Machine-learning estimates, not calculations

* ScRh3 (100) on a Co2B (101) substrate: ML-estimated r2SCAN+rVV10 work of interfacial separation 4.47 J/m2
* Ca (001) on top of MoB (112): ML-estimated r2SCAN+rVV10 (remark: this method has passed no lab check, and failed one on pairs that react) work of separation (WoS) 2.41 J/m2